A fitted model's guesses for possibly hypothetical materials (not first-principles results):

With ML-DFT-r2SCAN, we obtain for the (01-17) surface of Ba2Rh3 (P-3m1) an E_surf of 0.53 J/m2.
Calculations on intermetallic HoAuOs (100) (Pnma, No. 62) with ML-DFT-r2SCAN yield an E_surf of 1.50 J/m2.